Neural-network predictions (not calculations).

At the ML-DFT-r2SCAN level, Cu5 Ni1 Ta4 (P-1) shows a plasma energy of 3.64 eV. According to ML-r2SCAN+rVV10 with HSE06 band edges, Cu(001) on CeO2(110) (fluorite structure) has an electron Schottky barrier of 0.91 eV. According to ML-DFT-r2SCAN, the interface between TiMo and ZrO2 (remark: a learned potential made the glass) has a work of separation W_sep without relaxation of 3.88 J/m2. According to ML-r2SCAN+rVV10, Ag5 Se3 (P21212) has a predicted VBM–CBM gap of 0.00 eV.